These notes report only estimates from a machine-learned model of what the named methods would give, not calculations or measurements. Some random noise has been added.

As for Pt(111) bonded to rutile-type RuO2(100) with H at a dose of 2.9e14 cm^-2 in between (remark: not checked against measurements), the impurity-modified work of separation with ML-estimated r2SCAN comes out at 0.9 J/m².
For Rh(111)/X1 oxyorthosilicate-type La2SiO5(100) with 9.5 atoms/nm² of Mg between film and substrate (remark: not checked against measurements), we find the ML-estimated r2SCAN relaxed film-substrate work of separation to be about 0.7 J/m2.
In this work, the relaxed film-substrate work of separation for the Au(111)/TiSi(001) (FeB structure) interface with a sheet density of 1.5e15 B atoms per cm² (remark: this method has passed no lab check, and failed one on pairs that react) at the ML-estimated r2SCAN+rVV10 level is 1.5 J/m2.
With exchange and correlation described by ML-estimated r2SCAN, the relaxed adhesion energy (work per area to split the interface, minimized over which surface keeps the impurity) for the interface between In(101) and ZrO2(001) (tetragonal zirconia structure) containing Cl at 4.8 atoms per nm² (remark: not checked against measurements) is 0.46 J/m2.
